Estimated by a model fitted to DFT

| crystal | space group | system | method | remark | transition level for +1/0 relative to the VBM [eV] |
|---|---|---|---|---|---|
| monoclinic ZrO2 | - | La on the Zr sublattice as a nearest neighbour of a single Ba atom replacing Zr | ML-predicted HSE06 | shallow levels aren't counted | 0.5 |
| wurtzite AlN | P63mc | Hf on Al's site next to Nb on Al's site | ML-estimated HSE06 | shallow levels aren't counted | 4.33 |